Neural-network predictions for materials that may not exist (not calculations)

When Pnnm CuSe2(010) on R-3m TlBiS2(0001) is calculated with ML-r2SCAN+rVV10 (remark: this method failed a lab check), the work of separation is 0.30 J/m².
We ran ML-r2SCAN with hybrid band edges on amorphous Nd0.6Sc0.4O1.5 on Si (remark: a learned potential made the glass; this method failed a lab check; 4f levels left out) and found that its electron barrier is 1.74 eV.
We ran ML-r2SCAN+rVV10 on non-crystalline arsenic-tellurium-selenium-sulfur (17 at.% As, 16 at.% Te, 40 at.% Se and 27 at.% S) (remark: a learned potential made the glass) and found that its Young's modulus is 14.1 GPa.
We ran ML-r2SCAN+D4 on a (10-10)-oriented surface of AgSe (P-3m1) and found that its work function is 5.29 eV.
We ran an ML model of a dielectric-dependent hybrid + spin-orbit coupling on LaAl0.5In0.5O3/BiGaO3 on SrTiO3(001) (remark: this method failed a lab check) and found that its electron barrier from the first layer into the second is -2.16 eV.
When non-crystalline silver-germanium-sulfur (22 at.% Ag, 22 at.% Ge and 56 at.% S) is calculated with ML-r2SCAN+rVV10 (remark: a learned potential made the glass), the density is 4.29 g/cm³.
When Ba2SrW6O15 (P21) is calculated with ML-r2SCAN, the hole mass is 2.87 m_e.
When a (24-1)-oriented surface of PbMoF5 (C2/c) (from the bulk band edges) is calculated with ML-r2SCAN+U, the ionization potential is 6.43 eV.
When Mg on In's site in InVO4 (Cmcm) is calculated with ML-r2SCAN with HSE06 band edges (remark: further charges may be stable), the transition level above valence band (0/-1) is 0.91 eV.
When Pm-3m SmRh(100)/P63mc AlN(11-20), fit 4 is calculated with ML-r2SCAN+rVV10 with HSE06 band edges (remark: this method failed a lab check; 4f levels left out), the electron barrier is 2.99 eV.
When SiO2 with a Re3Au overlayer is calculated with ML-r2SCAN (remark: a learned potential made the glass; this method failed a lab check), the effective work function is 4.42 eV.
When BaRa2BeO4 (I-42m) is calculated with ML-DD-r2SCANH with spin-orbit coupling, the predicted band gap is 4.45 eV.
We ran ML-r2SCAN on PrNiGa2 (Cmmm) and found that its plasma frequency is 4.34 eV.
We ran ML-r2SCAN+rVV10 on amorphous P78Si22 oxynitride with 48% N (remark: a learned potential made the glass) and found that its density is 2.83 g/cm³.
We ran ML-HSE06 on Tl4H7 (C2/c) and found that its predicted band gap is 1.41 eV.
We ran ML-r2SCAN+rVV10 on bilayer NaTaBr6 (remark: this method failed a lab check) and found that its work of separation is 0.223 J/m².